Estimates for ideal, clean interfaces

Within ML-r²SCAN+rVV10, Pm-3m NiAl(110) on Fm-3m ScS(100) is found to have an interfacial work of separation of 1.45 J/m^2.

Within ML-r²SCAN+rVV10, trigonal HfTe₂ (0001) with a fcc Al (100) overlayer is found to have an interfacial work of separation of 0.41 J/m^2.